Q: What does ML-r2SCAN give for IrRh4Cu (space group Pmmm)?
A: The universal anisotropy index is 0.3.